# Estimates from a network trained on simulations for real and hypothetical materials (not simulated directly)

With ML-r2SCAN+rVV10, we obtain for amorphous La49Zr31Hf20 oxide (remark: a learned potential made the glass) a Young's modulus of 104 GPa.

With ML-r2SCAN+rVV10, we obtain for ordered Sr₀.₅Ca₂.₅As₂ in #164 a mean lattice thermal conductivity with one isotope of each element at 300 K by the Boltzmann equation in r2SCAN of 1.6 W/(m K).

With ML-r2SCAN, we obtain for Y and Hf on each other's sites in Y2HfN3 in P63/mmc (charge: 0) an energy to exchange two nearby atoms of 0.1 eV.

Calculations on the TaSe₂/monolayer ZrNCl junction with ML-r2SCAN+rVV10 with HSE06 band edges (remark: this method failed a lab check) yield an electron barrier of 1.0 eV.

Calculations on Ca₂V₃Ru₃Au in #65 with ML-r2SCAN (remark: without LO-TO splitting) yield a top optical phonon of 323 cm-1.

With ML-HSE06 + spin-orbit coupling, we obtain for the In₀.₅₆₂₅Al₀.₃₁₂₅Ga₀.₁₂₅P–AlAs heterointerface, (001) orientation, at the in-plane lattice constant of In₀.₇₇Ga₀.₂₃P (remark: this method failed a lab check) a hole barrier from the first layer into the second of -0.1 eV.

With ML-r2SCAN with HSE06 band edges, we obtain for OsO₂/Ge(001) (remark: this method failed a lab check) an electron barrier of 0.5 eV.

With ML-r2SCAN+rVV10 with HSE06 band edges, we obtain for monolayer SnSe2 on Os(0001) (remark: this method failed a lab check) an electron barrier of 0.3 eV.

With ML-r2SCAN, we obtain for a neutral missing sulfur atom in Mn₂ZrS₄ in #91 (sulfur chemical potential at its upper limit) a defect formation energy of 3.3 eV.

With ML-r2SCAN, we obtain for CuGaRu14 in Amm2 an energy of formation of 0.0 eV/atom.

With ML-r2SCAN, we obtain for a (101̄0) slab of Ag₄ZnGa₇ in #164 a surface energy of 0.6 J/m2.

With ML-r2SCAN+rVV10, we obtain for an YB₂(112̄0) [P6/mmm]/YSi₂(001) [I4₁/amd] stack (remark: this method failed a lab check) a work of separation of 2.5 J/m².

With ML-r2SCAN with HSE06 band edges, we obtain for a substitutional selenium impurity at the sulfur site in AgAlS₂ in #122 (remark: further charges may be stable) a transition level above valence band (0/-1) of 3.3 eV.

With ML-r2SCAN+rVV10 with HSE06 band edges, we obtain for the Cd(0001)/rhombohedral perovskite-structured LaAlO₃(112̄0) interface an electron barrier of 1.2 eV.

Calculations on a (101) slab of HfZr₂N₂ in #71 with ML-r2SCAN yield a surface energy of 2.0 J/m2.

Calculations on the Co(0001)/MnP-structured NiSi(011) interface with ML-r2SCAN+rVV10 (remark: this method failed a lab check) yield a work of separation of 3.6 J/m².

Calculations on a (0001) slab of ordered Bi₂Te₁.₅Se₁.₅ in #160 with ML-r2SCAN+D4 yield a surface energy of 0.1 J/m2.

With ML-r2SCAN+U, we obtain for MnRhFeO₆ in #102 an energy of formation of -1.4 eV/atom.

With ML-r2SCAN+U and HSE06, we obtain for Ba₄Mn₃MoO₁₂ in #12 an electronic permittivity of 5.3.

Calculations on InY₃S₆ in #160 with ML-HSE06+D3 yield an estimated band gap of 2.5 eV.

With ML-r2SCAN+U, we obtain for a (0001) slab of BaZn₂P₂O₈ in #148 an ionization energy of 5.6 eV.

With ML-HSE06, we obtain for KZnHS in #63 an estimated band gap of 4.0 eV.

Calculations on Ba₃Ge₆O₁₂N₂ in #147 with ML-r2SCAN yield a mean linear thermal expansion at 300 K of 9 ppm/K.

With ML-r2SCAN+rVV10, we obtain for the (100) surface of Na2HgSiTe4 in C2 an ionization energy of 5.3 eV.

Calculations on Ag₂SiS₃(101̄) [P2₁/c] deposited on FeP₂(010) [Pnnm] with ML-r2SCAN+rVV10 with HSE06 band edges yield a valence offset (film less substrate) of -0.2 eV.

Calculations on SrMg₁₀Pd₂ in #69 with ML-r2SCAN yield an energy of formation of -0.2 eV/atom.

With ML-r2SCAN, we obtain for Mn₂GeAl in #225 a shear modulus of 46 GPa.

With ML-r2SCAN with HSE06 band edges, we obtain for F on O's site in La2O2(SO4) in C2/c (in the growth that favours it most) (remark: further charges may be stable) a formation energy with Fermi level in mid gap of 0.6 eV.

With ML-r2SCAN, we obtain for Li₄Ag₂Zr in #65 an estimated band gap of 0.0 eV.

With ML-r2SCAN, we obtain for amorphous tantalum gallium oxynitride (Ga/(Ta+Ga) = 0.46, N/(N+O) = 0.21) (remark: a learned potential made the glass) an estimated gap with tail states of 2.9 eV.

Calculations on amorphous Ag23Al7Se70 with ML-r2SCAN+rVV10 (remark: a learned potential made the glass) yield a Young's modulus of 28 GPa.

With ML-r2SCAN+rVV10 with HSE06 band edges, we obtain for the Ta(110)/X2 oxyorthosilicate-structured Y₂SiO₅(1̄11) interface an electron barrier of 2.3 eV.